Estimates for ideal, clean interfaces

According to ML-predicted r2SCAN+rVV10, Imm2 Cu2GeTe3(010) on Ibam SiSe2(110) (remark: this method failed a lab check: work of separation) has a work of interfacial separation of 0.25 J m-2. According to ML-predicted r2SCAN+rVV10, Fd-3m Ge(110)/R-3m RbLuSe2(11-20) has a work of interfacial separation of 0.87 J m-2.